Estimated by a model fitted to DFT

estimated hybrid DFT (HSE06) run on θ-aluminum(III) oxide, diffusion of the Ta(Al)-V(Al) complex, singly negative finished: migration barrier = 2.74 eV
surrogate DFT (r2SCAN) run on wurtzite gallium mononitride, Brᵢ migration, triply positive finished: migration barrier = 1.3 eV